ML-r²SCAN gives BaY2Mg15Pt6 in Cm a predicted energy band gap of 0.00 eV.
ML-r²SCAN gives Sr3CeTh2N6 in C2/m, no. 12 an effective hole mass of 1.02 m_0.